Machine-learning estimates, not calculations

A nearest-neighbor pair of substitutional Sb on the W sublattice and O at a S site in bulk 2H-WS2 was studied in ML-predicted HSE06, where its binding energy of the complex formed via O_S(0) + Sb_W(-1) → O_S–Sb_W(-1) equals 0.2 eV.
Within ML-estimated HSE06, interstitial hydrogen beside substitutional titanium on the zinc sublattice in crystalline InGaZnO4, with Ga and Zn ordered in rows is found to have a binding energy when E_F lies at the valence band's top of -0.58 eV.
Within estimated HSE06, interstitial F paired with a K atom at an interstitial site in quartz (SiO2) in P3221 is found to have a charge-conserving binding energy for F_i(0) + K_i(+1) → F_i–K_i(+1) of 0.4 eV.
Within ML-estimated HSE06, Li substituting for Hf and a single F interstitial on neighbouring sites in Hf0.5Zr0.5O2 in hafnia's polar orthorhombic form, with Hf and Zr in alternate (001) planes is found to have an energy gain upon Li_Hf(0) + F_i(0) → Li_Hf–F_i(0) of 1.75 eV.
The Br_N-Hf_Si complex in β-Si3N4 was studied in ML-predicted HSE06, where its binding energy of the +1 complex equals 0.9 eV.
Br at a site normally held by O with Li at an interstitial site as its nearest neighbour in wurtzite ZnO was studied in ML-predicted HSE06, where its complex binding energy for total charge +2 equals -0.36 eV.
Within surrogate HSE06, the first-neighbour pair formed by the As-on-O substitution and a single Sr atom replacing Ge in quartz-type GeO2 is found to have a binding energy with pair and constituents neutral of 3.9 eV.
The nearest-neighbour pair of Cr at an interstitial site and a single La atom replacing Hf in baddeleyite-type HfO2 was studied in ML-HSE06, where its binding energy (positive if they attract) (La_Hf(-1) + Cr_i(+3) → La_Hf–Cr_i(+2)) equals 1 eV.